Approximate values: calculated results with some random noise added.

Within the approximate r²SCAN approximation, the transition level above valence band (0/-1) for a vacancy of Ca next to interstitial F in CaF2 (Fm-3m) takes the value about 0.5 eV.
With exchange and correlation described by approximate PBE0, the transition level above valence band (+3/+2) for the vacancy-N pair (Vac_O–N_O) in β-Ga2O3 (C2/m) is 1.7 eV.
Our approximate r²SCAN estimate of the transition level above valence band (0/-1) for the Zr-Al pair (Zr_Sc–Al_Sc) in cubic Sc2O3 is about 4.58 eV.
For the Si-Mg pair (Si_In–Mg_In) in bixbyite In2O3 (Ia-3) (remark: the host may rearrange around Mg_In–Si_In(+2)), the transition level above valence band (+2/+1) at the approximate r²SCAN level of theory is about -0.51 eV.
In this work, the transition level above valence band (+1/-1) for the vacancy-Al pair (Vac_Zn–Al_Zn) in zinc-blende ZnS (F-43m) (remark: the host may rearrange around Al_Zn–v_Zn(+1)) at the approximate r²SCAN level is 0.15 eV.
Going by approximate PBE0, the transition level above valence band (+5/+4) for a N substitutional on O in m-ZrO2 should be about 1.98 eV.
For the transition level above valence band (0/-1) of Si on B's site next to a vacancy of N in BN (F-43m), approximate HSE06 yields 4.1 eV.
For C on N's site next to Hf on Al's site in wurtzite AlN (P63mc), approximate HSE06 gives the transition level above valence band (+1/0) as 1.64 eV.
Next is the O-vacancy pair (O_i–Vac_Si) in beta-Si3N4 (P63/m) (remark: the host may rearrange around v_Si–O_i(-5); v_Si–O_i(-5) may not be converged; the host may rearrange around v_Si–O_i(-6); v_Si–O_i(-6) may not be converged; v_Si–O_i can rearrange into a lower defect), where approximate r²SCAN puts the transition level above valence band (-5/-6) at 3.52 eV.
Next is the Si-N pair (Si_Hf–N_O) in zircon-type HfSiO4, where approximate r²SCAN puts the transition level above valence band (-2/-3) at 5.28 eV.
If approximate r²SCAN is used for the Mg-C pair (Mg_In–C_P) in InP (remark: the host may rearrange around C_P–Mg_In(+2)), the resulting transition level above valence band (+2/-1) is -0.1 eV.
For P on Si's site next to a vacancy of Hf in HfSiO4 (I41/amd) (remark: the host may rearrange around P_Si–v_Hf(+1); P_Si–v_Hf can rearrange into a lower defect), approximate PBE0 gives the transition level above valence band (+1/-1) as about 1.8 eV.
The approximate HSE06 result for the transition level above valence band (+1/0) of the Ti-Lu pair (Ti_Hf–Lu_Hf) in monoclinic HfO2 (P21/c) is about 0.43 eV.
Property: transition level above valence band (+7/+5); system: a N substitutional on O in anatase TiO2 (I41/amd) (remark: the host may rearrange around N_O(+7); N_O(+7) may not be converged); approximate HSE06 value: 1.4 eV.
Entry for the O-Sn pair (O_i–Sn_In) in InGaZnO4 (P2/m, chemically ordered alloy): approximate PBE0 transition level above valence band (+2/+1) = 0.1 eV.
[approximate HSE06] The transition level above valence band (0/-1) for P on Se's site next to a vacancy of W in 2H-WSe2 (P63/mmc) (remark: P_Se–v_W(0) can rearrange into a lower defect; P_Se–v_W can rearrange into a lower defect) is about 0.4 eV.
Result for Ga on Sn's site next to a vacancy of O in rutile SnO2 (P42/mnm), approximate PBE0 level, transition level above valence band (+2/+1): about 0.52 eV.
